Neural-network predictions for known or invented materials (not first-principles results):

ML-HSE06 + SOC run on Ga0.8125Al0.1875As/Ge0.34375Si0.65625 interface (substrate: ZnSe(001)) (remark: this method failed a lab check) finished: conduction band offset of Si0.65625Ge0.34375 with respect to Al0.1875Ga0.8125As = -0.4 eV